Estimates, from a fitted model

For each compound: ML-estimated enthalpy of formation ΔH_f [eV/atom]; ML-estimated total thermal conductivity [W/(cm K)]; ML-estimated highest phonon frequency [cm⁻¹]; ML-estimated shear modulus [GPa]; ML-estimated Young's modulus [GPa]
ScPt4 -0.80, 0.316, 216, 94, 248
MoGa2 -0.17, 0.148, 280, 78, 200
Cs2TlLaCl6 -2.19, 0.00456, 255, 7.2, 19.0
Li3AgTe2 -0.90, 0.0128, 323, 16.3, 41.1
Ba2V2S7 -1.48, 0.0071, 466, 15.3, 39.8
Li2HfAl -0.22, 0.253, 429, 42.2, 99
cubic HfAl0.3Zn2.7 (Pm-3m, no. 221) -0.32, 0.261, 267, 57, 148
orthorhombic NaNb3S8 (Ibam, no. 72) -1.06, 0.0208, 447, 23.8, 61
Ag6PbO5 -0.36, 0.0098, 510, 17.1, 45.0
SeCl2 -0.34, 0.0140, 375, 5.5, 14.5
RbYb2F7 -4.00, 0.0199, 517, 30.3, 79
EuCoIn2 -0.38, 0.115, 191, 29.9, 75
Bi2Nd3HO8 -2.54, 0.0109, 1221, 37.8, 97
hexagonal Al4Si (P6_3/mmc, no. 194) -0.03, 0.88, 348, 29.7, 83
Mg2TiGa -0.24, 0.324, 305, 44.5, 111
osmium tetrabromide -0.31, 0.0141, 288, 7.4, 19.6
Gd2MnP6 -0.92, 0.0347, 438, 68, 159
F6KRb2Yb -3.54, 0.0169, 448, 20.1, 52
Nb5Ce3 -0.02, 0.114, 216, 21.6, 58
Cs6Na2MoCl12 -2.01, 0.0057, 286, 7.4, 18.9
Li2Mo2O7 -2.14, 0.0216, 974, 24.0, 61
potassium metatitanate -2.69, 0.0232, 791, 23.7, 63
LiCu3F7 -2.09, 0.0215, 639, 29.0, 75
As5BrO7 -1.27, 0.0186, 804, 15.7, 38.1